Ta3Nb9Cr8In4 (P4/mbm)
functional: ML-r2SCAN
lowest plasmon: 18 eV

rhombohedral La1 Na1 Se2 (R-3m, #166)
functional: ML-r2SCAN
distance to the next valence band: 0.00 eV